Rough figures, taken from calculations and perturbed at random.

For a system consisting of F on O's site next to Ti on Hf's site in HfO2 (Pca21), the approximate PBE0 (0/−) CTL above the VBM is 4.82 eV.
If approximate HSE06 is used for P on Si's site next to vanadium (V, which isn't a vacancy) on Si's site in 4H-SiC (P63mc), the resulting (+/0) CTL above the VBM is 1.64 eV.
Method: approximate HSE06; property: (2+/+) CTL above the VBM; structure: the complex formed by a manganese-on-gallium substitution and an oxygen-on-nitrogen substitution in wurtzite GaN; value: 0.6 eV.
For the (+/0) CTL above the VBM of the complex formed by a phosphorus-on-selenium substitution and a selenium-site vacancy in 2H-WSe₂ (remark: at or just beyond a band edge in HSE06), approximate HSE06 yields 0.29 eV.
The (+/0) CTL above the VBM for the complex formed by an iron-on-gallium substitution and a nitrogen-site vacancy in hexagonal GaN, according to approximate r2SCAN, is 1.10 eV.
For the (+/0) CTL above the VBM for the complex formed by a chlorine-on-carbon substitution and a silicon-on-carbon antisite defect in 4H-SiC, the approximate r2SCAN value is 2.12 eV.
Going by approximate r2SCAN, the (2+/0) CTL above the VBM for the complex formed by an oxygen-on-phosphorus substitution and a tin-on-indium substitution in zinc-blende InP (F4̄3m, No. 216) should be -0.26 eV.
Question: For a silicon-site vacancy in 4H-SiC (remark: v_Si(+1) can rearrange into a lower defect; v_Si can rearrange into a lower defect; at or just beyond a band edge in HSE06), what is the (+/0) CTL above the VBM in approximate HSE06? Answer: about -0.26 eV.
What does approximate HSE06 give for the (0/−) CTL above the VBM of Al on Sc's site next to N on O's site in cubic Sc2O3 (Ia-3)? about 2.28 eV.
As for Li on Be's site in wurtzite BeO (P63mc), the (0/−) CTL above the VBM with approximate PBE0 comes out at 1.2 eV.
For the complex formed by a strontium-on-lanthanum substitution and an aluminum-site vacancy in rhombohedral LaAlO₃ (remark: the host may rearrange around Sr_La–v_Al(0)), we find the approximate HSE06 (0/4−) CTL above the VBM to be about 1.16 eV.
In the approximate HSE06 description of the complex formed by a fluorine-on-oxygen substitution and an oxygen-site vacancy in monoclinic ordered Hf₀.₅Zr₀.₅O₂ (Pc, No. 7, modeled as an ordered alloy), the (+/0) CTL above the VBM is about 4.94 eV.
Based on approximate HSE06, the (+/0) CTL above the VBM for the complex formed by a fluorine-on-oxygen substitution and a hafnium-site vacancy in monoclinic ordered Hf₀.₅Zr₀.₅O₂ (Pc, No. 7, modeled as an ordered alloy) (remark: F_O–v_Hf(+1) can rearrange into a lower defect; the host may rearrange around F_O–v_Hf(+1); the host may rearrange around F_O–v_Hf(0); F_O–v_Hf can rearrange into a lower defect) is estimated at about 1.17 eV.
In approximate PBE0, the (−/3−) CTL above the VBM associated with the complex formed by a carbon-on-silicon substitution and a phosphorus-on-silicon substitution in beta-Si₃N₄ is about 5.26 eV.
At the approximate PBE0 level, the (+/0) CTL above the VBM for the complex formed by a calcium-on-aluminum substitution and a chlorine-on-oxygen substitution in corundum (Al₂O₃) is about 1.8 eV.
The approximate HSE06 result for the (−/2−) CTL above the VBM of Ge on Si's site next to Zn on Si's site in diamond cubic Si (Fd-3m) is 0.53 eV.
